Zr<sub>4</sub>BeB<sub>7</sub> (P-6m2) by ML-PBEsol+SOC -> bulk resistivity at room temperature 9.3 micro-ohm cm
RhTe (R-3m) by ML-PBEsol+SOC -> bulk resistivity at room temperature 20.7 micro-ohm cm
YZr<sub>16</sub>Sc<sub>7</sub>PtRh<sub>7</sub> (Immm) by ML-r²SCAN -> bulk resistivity at room temperature 132 micro-ohm cm
ordered Hf<sub>4.5</sub>Ti<sub>0.5</sub>In (P4/mmm) by ML-r²SCAN -> bulk resistivity at room temperature 75 micro-ohm cm
LaGe<sub>2</sub>Pd<sub>5</sub> (I4/mmm) by ML-r²SCAN -> bulk resistivity at room temperature 32.6 micro-ohm cm
PtRhTe<sub>6</sub> (R-3) by ML-PBEsol -> bulk resistivity at room temperature 43.6 micro-ohm cm
ThHf<sub>7</sub>C<sub>8</sub> (Fm-3m) by ML-PBEsol -> bulk resistivity at room temperature 19.6 micro-ohm cm
BaRh<sub>2</sub>SnGe (P1) by ML-r²SCAN -> bulk resistivity at room temperature 44.3 micro-ohm cm
SrHfP<sub>2</sub> (R3m) by ML-PBEsol+SOC -> bulk resistivity at room temperature 51 micro-ohm cm
Zr<sub>9</sub>Ag<sub>6</sub>Sn<sub>15</sub>Ir<sub>5</sub>Pd<sub>10</sub> (I4mm) by ML-r²SCAN -> bulk resistivity at room temperature 50 micro-ohm cm
LaAl<sub>2</sub> (Imma) by ML-r²SCAN -> bulk resistivity at room temperature 51 micro-ohm cm
BaLa5Ga3 (Amm2) by ML-r²SCAN -> bulk resistivity at room temperature 273 micro-ohm cm
Pt2Ca (I4/mmm) by ML-r²SCAN -> bulk resistivity at room temperature 11.3 micro-ohm cm
Nb<sub>6</sub>Pd<sub>5</sub>Au (Immm) by ML-r²SCAN -> bulk resistivity at room temperature 15.3 micro-ohm cm
Sc<sub>3</sub>As<sub>2</sub>Te (I4/m) by ML-r²SCAN -> bulk resistivity at room temperature 20.9 micro-ohm cm
BaGaIn<sub>6</sub> (P4/mmm) by ML-r²SCAN -> bulk resistivity at room temperature 25.2 micro-ohm cm
FeBe<sub>4</sub> (I4/m) by ML-r²SCAN -> bulk resistivity at room temperature 23.4 micro-ohm cm
VHf<sub>2</sub> (I4/mmm) by ML-PBEsol -> bulk resistivity at room temperature 63 micro-ohm cm
Er<sub>15</sub>Ga<sub>9</sub>Sn<sub>2</sub>SbRh<sub>3</sub> (P-42m) by ML-r²SCAN -> bulk resistivity at room temperature 105 micro-ohm cm
Sc<sub>2</sub>Ta<sub>3</sub>Ti<sub>4</sub>In<sub>3</sub>C<sub>6</sub> (Imma) by ML-r²SCAN -> bulk resistivity at room temperature 27.4 micro-ohm cm
InNiSb (F-43m) by ML-PBEsol+SOC -> bulk resistivity at room temperature 12.4 micro-ohm cm
CoZn<sub>4</sub> (P4/ncc) by ML-r²SCAN -> bulk resistivity at room temperature 15.5 micro-ohm cm
Hf<sub>3</sub>Ti<sub>9</sub>B<sub>4</sub>Te<sub>2</sub>Se<sub>6</sub> (R-3m) by ML-r²SCAN -> bulk resistivity at room temperature 41.3 micro-ohm cm
LuIr<sub>2</sub>Au<sub>2</sub> (I4/mmm) by ML-r²SCAN -> bulk resistivity at room temperature 20.5 micro-ohm cm